Estimated by a model fitted to DFT

compound; theory; remark; ideal work of separation (W_sep) [J/m^2]
cubic LaRu2(100)/cubic RhSi(100) interface; ML-r2SCAN+rVV10; -; 3.25
P63/mmc Zr2InN(0001) on Cmc21 BaMgF4(010); ML-r2SCAN+rVV10; this method failed a lab check: work of separation; 0.48
Fm-3m Na2Te(111) on Fm-3m Li2S(111); ML-r2SCAN+rVV10; -; 0.3
P213 RhSi(111) on P-3m1 SnS2(0001); ML-r2SCAN+rVV10; this method failed a lab check: work of separation; 1.6